Estimated by a model fitted to DFT

A complex of Ge occupying one Si site and Be at an interstitial site at nearest-neighbour separation in quartz (SiO2) (space group P3221) was studied in estimated HSE06 (remark: shallow levels aren't counted), where its +1/0 thermodynamic level (from VBM) equals 4.68 eV.
Mo on W's site next to interstitial Ni in 2H-WSe2 was studied in ML-predicted HSE06 (remark: shallow levels aren't counted), where its +1/0 ionization level above the VBM equals 0.79 eV.
Within ML-HSE06, Cd substituting for Ge and the H interstitial side by side in alpha-quartz GeO2 (remark: shallow levels aren't counted) is found to have a 0/-1 level, VBM-referenced of 1.8 eV.
Within surrogate HSE06, Fe on the Ga sublattice directly beside the C_O substitutional defect in β-Ga2O3 (remark: shallow levels aren't counted) is found to have a thermodynamic +3/0 level above the valence band of 2.5 eV.
Within ML-predicted HSE06, the As_O-H_i complex in rock-salt MgO (remark: shallow levels aren't counted) is found to have a transition level above valence band (+2/+1) of 1.57 eV.
Within ML-estimated HSE06, S on N's site next to interstitial Li in wurtzite AlN (remark: shallow levels aren't counted) is found to have a transition level for +1/0 relative to the VBM of 4.73 eV.
Within ML-predicted HSE06, one Lu atom in place of a host Si atom with one P atom in place of a host Si atom as its nearest neighbour in orthorhombic Si2N2O (remark: shallow levels aren't counted) is found to have a transition level above valence band (+1/0) of 0.74 eV.
Within ML-HSE06, the Ga_Zr-S_O complex in m-ZrO2 (remark: shallow levels aren't counted) is found to have a transition level for +3/+1 relative to the VBM of 1.94 eV.
Substitutional Al on the Si sublattice paired with Sc on the C site in 4H-SiC was studied in ML-predicted HSE06 (remark: shallow levels aren't counted), where its transition level above valence band (-1/-2) equals 2.67 eV.
Within estimated HSE06, S on O's site next to Ti on Hf's site in HfO2 (space group Pca21) (remark: shallow levels aren't counted) is found to have a 0/-1 level, VBM-referenced of 3.89 eV.
O substituting for C and a single Na interstitial on neighbouring sites in diamond was studied in ML-predicted HSE06 (remark: shallow levels aren't counted), where its position of the 0/-1 level above the VBM equals 3.38 eV.
A complex of substitutional Zr on the Be site and an extra N atom between lattice sites at nearest-neighbour separation in wurtzite BeO was studied in surrogate HSE06 (remark: shallow levels aren't counted), where its ε(-1/-2) above the valence band maximum equals 7.51 eV.
Within ML-estimated HSE06, Sn on Mo's site next to Sr on Mo's site in bulk 2H-MoS2 (remark: shallow levels aren't counted) is found to have a -1/-2 level, VBM-referenced of 0.63 eV.
Within ML-HSE06, Lu at a B site beside Ag on the B site in h-BN (space group P63/mmc) (remark: shallow levels aren't counted) is found to have a -1/-2 charge-state transition energy above the VBM of 3.26 eV.
Zn on W's site next to Zn on W's site in bulk 2H-WS2 was studied in ML-HSE06 (remark: shallow levels aren't counted), where its transition level for -2/-3 relative to the VBM equals 1.17 eV.
La substituting for Si next to a Cr_i interstitial in ZrSiO4 (space group I41/amd) was studied in ML-HSE06 (remark: shallow levels aren't counted), where its -1/-2 ionization level above the VBM equals 6.21 eV.
Cu on Hf's site next to Ga on Hf's site in HfZrO4 (space group Pc) (an ordered alloy) was studied in estimated HSE06 (remark: shallow levels aren't counted), where its ε(0/-1) above the valence band maximum equals 1.04 eV.
Within ML-HSE06, a nearest-neighbor pair of strontium replacing an oxygen atom and hafnium at a titanium site in tetragonal SrTiO3 (space group I4/mcm) (remark: shallow levels aren't counted) is found to have a +4/+2 ionization level above the VBM of 2.24 eV.
Mg in place of one La atom next to a Co atom at an interstitial site in hexagonal La2O3 (space group P-3m1) was studied in ML-estimated HSE06 (remark: shallow levels aren't counted), where its 0/-1 charge-state transition energy above the VBM equals 4.24 eV.
K on Ti's site next to W on Ti's site in anatase TiO2 was studied in ML-predicted HSE06 (remark: shallow levels aren't counted), where its transition level for +3/+2 relative to the VBM equals 0.91 eV.
Fe on Sn's site next to a vacancy of Sn in rutile SnO2 was studied in surrogate HSE06 (remark: shallow levels aren't counted), where its E(-1/-3) − E_VBM equals 2.28 eV.
Within ML-predicted HSE06 hybrid DFT, Mg on Ga's site next to interstitial vanadium (V, which isn't a vacancy) in zinc-blende GaP (space group F-43m) (remark: shallow levels aren't counted) is found to have a trap level E_t − E_v (+/0) of 1.04 eV.
An In_i interstitial beside Si on the O site in bixbyite In2O3 was studied in ML-HSE06 (remark: shallow levels aren't counted), where its +5/+3 level, VBM-referenced equals 1.1 eV.
Interstitial Al in the first coordination shell of O at an interstitial site in sapphire (Al2O3) was studied in surrogate HSE06 (remark: shallow levels aren't counted), where its +3/+1 charge-state transition energy above the VBM equals 2.59 eV.